rhodium(111) on tantalum nitride (001) (rock salt structure); ML-r2SCAN+rVV10 (remark: this method failed a lab check); separation work 4.30 J/m^2
palladium(001) on B-terminated hafnium diboride (0001) (aluminium diboride structure); ML-r2SCAN+rVV10 (remark: this method failed a lab check); separation work 4.83 J/m^2
scandium trialuminide (111) on barium tungstate (001) (scheelite structure); ML-r2SCAN+rVV10 (remark: this method failed a lab check); separation work 0.70 J/m^2
Ca(001) on VSi-ended V3Si(001) (A15 structure); ML-r2SCAN+rVV10 (remark: this method failed a lab check); separation work 1.96 J/m^2